Crystal & Space group & Theory & m*_h,∥c [mₑ] \\
\hline
MgSn₂O₂(PO₄)₂ & Fdd2 & ML-r2SCAN meta-GGA & 6.6 \\